Properties predicted by machine learning for real and hypothetical materials (not calculations).

Task: estimate the ML-r²SCAN result for PtCu5 (Cm).
Answer: ε2 at 0.75 eV excluding the intraband (Drude) term 39.4

Task: estimate the ML-r²SCAN result for La9YIn3Fe2Co2 (Cmce, #64).
Answer: ε2 at 0.75 eV excluding the intraband (Drude) term 43.7

Task: estimate the ML-r²SCAN result for Nb4CuZn5 (P4/mmm, #123).
Answer: ε2 at 0.75 eV excluding the intraband (Drude) term 42.2

Q: What does ML-r²SCAN give for CrTa2NbB4 (P4/m)?
A: The ε2 at 0.75 eV excluding the intraband (Drude) term is 48.0.

Task: estimate the ML-r²SCAN result for Sr3ZnSi3 (C2/m).
Answer: ε2 at 0.75 eV excluding the intraband (Drude) term 12.1

Task: estimate the ML-r²SCAN result for Ag2CoTe3 (Immm, #71).
Answer: ε2 at 0.75 eV excluding the intraband (Drude) term 40.0

Task: estimate the ML-r²SCAN result for CaIn2Pt2 (Pnma, #62).
Answer: ε2 at 0.75 eV excluding the intraband (Drude) term 54

Task: estimate the ML-r2SCAN+rVV10 result for Ba2RuIrP (P4/nmm).
Answer: ε2 at 0.75 eV excluding the intraband (Drude) term 24.3